Output of a DFT surrogate for materials that may not exist (not first-principles results).

- BaNb2O6 (space group Pbam), interstitial H: ML-DD-RSH-CAM (remark: further charges may be stable) transition level above valence band (+1/0) 4.5 eV
- AgCdGaTe₃ (space group #122), silver self-interstitial: ML-r2SCAN with HSE06 band edges (remark: further charges may be stable) transition level above valence band (+1/0) 1.2 eV
- AsO₅Sb (space group #19), arsenic-on-antimony antisite defect: ML-r2SCAN with HSE06 band edges (remark: further charges may be stable) transition level above valence band (+1/0) 1.0 eV
- Ag2CdSnSeS3 (space group Cm), In on Cd's site: ML-DD-RSH-CAM (remark: further charges may be stable) transition level above valence band (+1/0) 1.4 eV
- antimony trioxide (space group #56), fluorine substitutional on oxygen: ML-r2SCAN with HSE06 band edges (remark: further charges may be stable) transition level above valence band (+1/0) 2.7 eV
- B₁₀C₁₀Mg₃Sr₂ (space group #140), boron monovacancy: ML-r2SCAN with HSE06 band edges (remark: further charges may be stable) transition level above valence band (+1/0) 0.8 eV
- YPSe3Te (space group P-1), Te vacancy: ML-r2SCAN+rVV10 with HSE06 band edges (remark: further charges may be stable) transition level above valence band (+1/0) 0.4 eV
- FGeO₅VZr (space group #61), fluorine-on-oxygen antisite defect: ML-DD-RSH-CAM (remark: further charges may be stable) transition level above valence band (+1/0) 3.1 eV
- Rh2S3 (space group Pbcn), interstitial Ni: ML-r2SCAN with HSE06 band edges (remark: further charges may be stable) transition level above valence band (+1/0) 0.9 eV
- BiTe₃Y (space group #63), bismuth self-interstitial: ML-DFT-HSE06 (remark: further charges may be stable) transition level above valence band (+1/0) 1.0 eV
- Li3Al(BO3)2 (space group P-1), Mn on Al's site: ML-DD-RSH-CAM (remark: further charges may be stable) transition level above valence band (+1/0) 2.8 eV
- Na3ScF6 (space group P21/c), interstitial F: ML-r2SCAN with HSE06 band edges (remark: further charges may be stable) transition level above valence band (+1/0) 1.1 eV
- Au2(SeO3)2(SeO4) (space group Cmc21), Cl on O's site: ML-DD-RSH-CAM (remark: further charges may be stable) transition level above valence band (+1/0) 2.8 eV
- Hf₃O₁₂Y₄ (space group #2), hafnium self-interstitial: ML-r2SCAN with HSE06 band edges (remark: further charges may be stable) transition level above valence band (+1/0) 5.1 eV
- BaLiSb (space group #129), barium self-interstitial: ML-r2SCAN with HSE06 band edges (remark: further charges may be stable) transition level above valence band (+1/0) 0.9 eV
- ordered AlAs₀.₅P₀.₅ (space group #115), selenium substitutional on phosphorus: ML-DD-RSH-CAM (remark: further charges may be stable) transition level above valence band (+1/0) 2.0 eV
- HfSn2O6 (space group P21/c), Zn on Sn's site: ML-DFT-HSE06 (remark: further charges may be stable) transition level above valence band (+1/0) 0.6 eV
- Sn4Se5 (space group P1), P on Sn's site: ML-r2SCAN+rVV10 with HSE06 band edges (remark: further charges may be stable) transition level above valence band (+1/0) 0.7 eV
- silver metasilicate (space group #36), technetium substitutional on silicon: ML-r2SCAN with HSE06 band edges (remark: further charges may be stable) transition level above valence band (+1/0) 1.3 eV
- Zr2WO4(PO4)2 (space group Pbcn), Cl on O's site: ML-DFT-HSE06 (remark: further charges may be stable) transition level above valence band (+1/0) 3.8 eV
- AgAlCa₂O₄ (space group #121), silver-on-calcium antisite defect: ML-DFT-HSE06 (remark: further charges may be stable) transition level above valence band (+1/0) 0.3 eV
- S₄SrY₂ (space group #62), chromium substitutional on yttrium: ML-r2SCAN with HSE06 band edges (remark: further charges may be stable) transition level above valence band (+1/0) 0.8 eV
- Ca₂CdCrO₆ (space group #225), silicon substitutional on chromium: ML-DFT-HSE06 (remark: further charges may be stable) transition level above valence band (+1/0) 0.7 eV
- SrSe (space group Fm-3m), La on Sr's site: ML-DFT-HSE06 (remark: further charges may be stable) transition level above valence band (+1/0) 3.0 eV
- As₂Ca₂Mg (space group #36), arsenic monovacancy: ML-DD-RSH-CAM (remark: further charges may be stable) transition level above valence band (+1/0) 1.9 eV
- B₃C₁₂Cs₂KN₁₂ (space group #88), boron-on-nitrogen antisite defect: ML-DD-RSH-CAM (remark: further charges may be stable) transition level above valence band (+1/0) 4.4 eV
- LaPaTe₄ (space group #1), lanthanum self-interstitial: ML-DFT-HSE06 (remark: further charges may be stable) transition level above valence band (+1/0) 0.7 eV
- MgMoO4 (space group P2/c), Hg on Mg's site: ML-DFT-HSE06 (remark: further charges may be stable) transition level above valence band (+1/0) 1.1 eV
- Hg₂MgTe₃ (space group #44), mercury self-interstitial: ML-DFT-HSE06 (remark: further charges may be stable) transition level above valence band (+1/0) 0.9 eV
- Na2S (space group Fm-3m), Mg on Na's site: ML-r2SCAN with HSE06 band edges (remark: further charges may be stable) transition level above valence band (+1/0) 3.4 eV
- F₃NSr₃ (space group #11), sulfur substitutional on nitrogen: ML-r2SCAN with HSE06 band edges (remark: further charges may be stable) transition level above valence band (+1/0) 2.8 eV
- AsRhSb (space group #14), palladium substitutional on arsenic: ML-r2SCAN with HSE06 band edges (remark: further charges may be stable) transition level above valence band (+1/0) 0.2 eV